Estimates for ideal, clean interfaces

ML-r2SCAN+rVV10 run on cubic LuRh2(100) deposited on hexagonal Sr(0001) finished: interface separation energy = 2.37 J/m^2
ML-r2SCAN+rVV10 run on orthorhombic Ru5Si3(010) deposited on tetragonal FePd(001) finished: interface separation energy = 4.84 J/m^2
ML-r2SCAN+rVV10 run on cubic Ta(100) deposited on cubic LiI(100) (remark: this method failed a lab check: work of separation) finished: interface separation energy = 0.72 J/m^2
ML-r2SCAN+rVV10 run on rhombohedral Ni3Se2(01-12) deposited on orthorhombic CuSe2(101) finished: interface separation energy = 0.74 J/m^2
ML-r2SCAN+rVV10 run on P-6m2 MoC(11-20) on Pnma Ni2Si(001) finished: interface separation energy = 4.83 J/m^2
ML-r2SCAN+rVV10 run on CoAl(110) on ZnO(10−10) (wurtzite structure) (remark: this method failed a lab check: a work of adhesion's change between two substrates) finished: work of interfacial separation per unit area = 1.64 J/m^2
ML-r2SCAN+rVV10 run on cubic Pd(100) deposited on hexagonal TaSi2(10-10) finished: interface separation energy = 4.51 J/m^2
ML-r2SCAN+rVV10 run on P63mc Ru7B3(10-10) on Pnma ZrGe(001) finished: interface separation energy = 3.6 J/m^2
ML-r2SCAN+rVV10 run on Pb(111)/Ta-ended TaB2(0001) interface (remark: this method has passed no lab check, and failed one on pairs that react) finished: work of interfacial separation per unit area = 2.61 J/m^2
ML-r2SCAN+rVV10 run on tetragonal TiAlN2(110) [rock salt (100)] deposited on cubic LiTl(110) finished: interface separation energy = 0.88 J/m^2
ML-r2SCAN+rVV10 run on tetragonal In(101) deposited on hexagonal BaAg5(0001) finished: interface separation energy = 1.64 J/m^2
ML-r2SCAN+rVV10 run on cubic YIr2(110) deposited on cubic Ir(110) finished: interface separation energy = 5.87 J/m^2
ML-r2SCAN+rVV10 run on rhombohedral HgIn(10-14) deposited on cubic TbTe(100) finished: interface separation energy = 1.01 J/m^2
ML-r2SCAN+rVV10 run on trigonal Ta2C(10-10) deposited on orthorhombic LiC(101) (remark: this method failed a lab check: work of separation) finished: interface separation energy = 2.31 J/m^2
ML-r2SCAN+rVV10 run on tetragonal Nb3Si2(100) deposited on tetragonal RbAgO(110) (remark: this method failed a lab check: work of separation) finished: interface separation energy = 1.75 J/m^2
ML-r2SCAN+rVV10 run on hexagonal C(0001) deposited on hexagonal SrAg5(10-10) finished: interface separation energy = 0.69 J/m^2
ML-r2SCAN+rVV10 run on hexagonal TiB2(10-12) deposited on orthorhombic SiSe2(010) (remark: this method failed a lab check: work of separation) finished: interface separation energy = 2.18 J/m^2
ML-r2SCAN+rVV10 run on cubic GaSb(110) deposited on trigonal GeO2(10-11) finished: interface separation energy = 0.83 J/m^2
ML-r2SCAN+rVV10 run on orthorhombic Ru2Si(001) deposited on trigonal SrZn2As2(10-11) (remark: this method failed a lab check: work of separation) finished: interface separation energy = 1.72 J/m^2
ML-r2SCAN+rVV10 run on orthorhombic Cu3Ge(100) deposited on orthorhombic AlInN2(110) [wurtzite (10-10)] (remark: this method failed a lab check: work of separation) finished: interface separation energy = 1.73 J/m^2
ML-r2SCAN+rVV10 run on C2/m CuAl(001) on P-3m1 TiSe2(0001) finished: interface separation energy = 1.06 J/m^2
ML-r2SCAN+rVV10 run on tetragonal Sn(101) deposited on trigonal AgScSe2(10-10) (remark: this method failed a lab check: work of separation) finished: interface separation energy = 0.77 J/m^2
ML-r2SCAN+rVV10 run on P-3m1 Ho2O2Se(0001) on Fm-3m CdF2(111) finished: interface separation energy = 1.6 J/m^2
ML-r2SCAN+rVV10 run on cubic AuZn(111) deposited on GaSe(0001) [P63/mmc] (remark: this method failed a lab check: work of separation) finished: interface separation energy = 0.46 J/m^2